Surrogate-model predictions

Calculations on a film of YB₂(101̄1) on YOF(011̄2) with ML-predicted r2SCAN+rVV10 (remark: this method failed a lab check: work of separation) yield a work of separation of 1.17 J m-2. With ML-predicted r2SCAN+rVV10, we obtain for a film of Cu(110) on Nb₃Au(110) a work of separation of 4.32 J m-2. Calculations on a film of Dy(101̄1) on Mg₂NF(101) with ML-predicted r2SCAN+rVV10 (remark: this method failed a lab check: work of separation) yield a work of separation of 1.54 J m-2. Calculations on I41/amd MoB(001) on Fm-3m TiC(100) with ML-predicted r2SCAN+rVV10 yield a work of separation of 4.4 J m-2. With ML-predicted r2SCAN+rVV10, we obtain for a film of SrCN₂(011̄2) on BaSiN₂(010) a work of separation of 0.51 J m-2. With ML-predicted r2SCAN+rVV10, we obtain for a film of HfW₂(111) on TaSi₂(101̄0) a work of separation of 5.01 J m-2. With ML-predicted r2SCAN+rVV10, we obtain for a film of Mo₅Si₃(101) on NbIr(101) a work of separation of 4.62 J m-2. With ML-predicted r2SCAN+rVV10, we obtain for a film of Cu₃TaTe₄(110) on Ge₃N₄(101̄0) a work of separation of 1.27 J m-2. Calculations on P63/mmc Ru(10-10) on P-6m2 MoP(10-11) with ML-predicted r2SCAN+rVV10 yield a work of separation of 5.31 J m-2. With ML-predicted r2SCAN+rVV10, we obtain for a film of TiRu(110) on Cs₂SnCl₆(110) (remark: this method failed a lab check: work of separation) a work of separation of 1.23 J m-2. Calculations on Zr(0001)/LaGaO₃(120) (orthorhombic perovskite type) with ML-predicted r2SCAN+rVV10 (remark: this method failed a lab check: a work of adhesion's change between two substrates) yield a work of separation of 2.94 J m-2. Calculations on a film of ErSb(100) on tetragonal BaTiO₃(110) with ML-predicted r2SCAN+rVV10 (remark: this method failed a lab check: work of separation) yield a work of separation of 1.07 J m-2.